ML-r2SCAN+rVV10 gives Ni0.59C0.08H0.33 glass (1.803 g/cc) (remark: a learned potential made the glass; the potential biases the coordination) a mean coordination of 7.8. ML-r2SCAN predicts that Fe0.52Ti0.37P0.11 glass (remark: a learned potential made the glass) has a mean coordination of 12.3. ML-r2SCAN predicts that W0.61Cu0.2Hf0.09N0.1 glass (remark: a learned potential made the glass) has a mean coordination of 11.7. ML-r2SCAN+rVV10 predicts that La0.35Zr0.05Te0.6 glass (remark: a learned potential made the glass) has a mean coordination of 5.5. ML-r2SCAN+rVV10 gives Zr0.69Cr0.12N0.19 glass (2.033 g/cc) (remark: a learned potential made the glass; the potential biases the coordination) a mean coordination of 8.8. ML-r2SCAN+rVV10 gives Ag0.42Mg0.31Si0.27 glass (remark: a learned potential made the glass) a mean coordination of 10.4. ML-r2SCAN+rVV10 gives Ge0.38As0.27Sb0.02Te0.33 glass (remark: a learned potential made the glass) a mean coordination of 3.1. ML-r2SCAN+rVV10 gives Ge0.31Te0.52S0.17 glass (remark: a learned potential made the glass) a mean coordination of 2.6. ML-r2SCAN+rVV10 gives Ag0.26In0.05S0.69 glass (remark: a learned potential made the glass) a mean coordination of 3.6. ML-r2SCAN+rVV10 predicts that La0.67Fe0.17H0.16 glass (2.211 g/cc) (remark: a learned potential made the glass; the potential biases the coordination) has a mean coordination of 8.6. ML-r2SCAN+rVV10 predicts that Sn0.06Te0.94 glass (remark: a learned potential made the glass) has a mean coordination of 2.5. ML-r2SCAN+rVV10 gives amorphous Mg62Mo23N15 at 2.489 g/cm³ (remark: a learned potential made the glass; the potential biases the coordination) a mean coordination of 7.6. ML-r2SCAN+rVV10 predicts that amorphous Ta42N18H27Si13 at 2.786 g/cm³ (remark: a learned potential made the glass; the potential biases the coordination) has a mean coordination of 5.8. ML-r2SCAN predicts that Co0.81Zr0.16P0.03 glass (remark: a learned potential made the glass) has a mean coordination of 12.4. ML-r2SCAN gives Co0.59Ti0.33Al0.08 glass (remark: a learned potential made the glass) a mean coordination of 12.6. ML-r2SCAN predicts that Fe-B-Nb glass (20 at.% B and 10 at.% Nb, balance Fe) (remark: a learned potential made the glass) has a mean coordination of 12.2. ML-r2SCAN gives Ni0.85Al0.12W0.03 glass (remark: a learned potential made the glass) a mean coordination of 12.3. ML-r2SCAN+rVV10 predicts that As0.45Te0.25Se0.3 glass (remark: a learned potential made the glass) has a mean coordination of 2.5. ML-r2SCAN+rVV10 gives amorphous Si92O8 at 2.129 g/cm³ (remark: a learned potential made the glass; the potential biases the coordination) a mean coordination of 3.8. ML-r2SCAN+rVV10 gives Y0.13Sb0.35Se0.52 glass (remark: a learned potential made the glass) a mean coordination of 3.3. ML-r2SCAN gives amorphous Co85P8Y7 (remark: a learned potential made the glass) a mean coordination of 12.2. ML-r2SCAN gives Ca0.51Ta0.35W0.14 glass (remark: a learned potential made the glass) a mean coordination of 12.1. ML-r2SCAN+rVV10 gives Ga0.31Ge0.23Se0.46 glass (remark: a learned potential made the glass) a mean coordination of 3.4. ML-r2SCAN+rVV10 predicts that Si0.14Se0.86 glass (remark: a learned potential made the glass) has a mean coordination of 2.2.